Surrogate-model predictions

NbB2(10-11) (P6/mmm) on VN(100) (Fm-3m) by ML-estimated r²SCAN+rVV10 -> work of separation (WoS) 2.04 J m⁻²
NbSi2(0001) (P6222) on TbZn(100) (Pm-3m) by ML-estimated r²SCAN+rVV10 -> work of separation (WoS) 3.27 J m⁻²